These calculated values have been blurred a little, so none is exact

{"formula": "baddeleyite-type HfO₂", "case": "indium–magnesium complex (In_Hf–Mg_Hf)", "xc": "approximate HSE06", "remark": "the host may rearrange around In_Hf–Mg_Hf(0)", "acceptor level (0/-1) below Ec [eV]": 4.87}
{"formula": "3C-SiC", "sg": "F4̄3m", "case": "aluminum–vacancy complex (Al_Si–Vac_Si)", "xc": "approximate HSE06", "remark": "Al_Si–v_Si(0) can rearrange into a lower defect; Al_Si–v_Si can rearrange into a lower defect; Al_Si(0) may not be converged; v_Si can rearrange into a lower defect", "binding energy of the complex for Al_Si (q = 0) + Vac_Si (q = 0) ⇌ (Al_Si-Vac_Si) (q = 0) (energy released on pairing) [eV]": -0.14}